Rh(111) coating on V-ended V3Si(111) by ML-r2SCAN+rVV10 (remark: this method failed a lab check) → interfacial work of separation 5.2 J/m2
Co(0001) coating on SrF2(111) by ML-r2SCAN+rVV10 (remark: this method failed a lab check) → interfacial work of separation 0.5 J/m2
Fe(110) coating on PtCoO2(01−12) by ML-r2SCAN+rVV10 (remark: this method failed a lab check) → interfacial work of separation 3.3 J/m2
Cr(110) coating on RuO2(101) by ML-r2SCAN+rVV10 (remark: this method failed a lab check) → interfacial work of separation 4.2 J/m2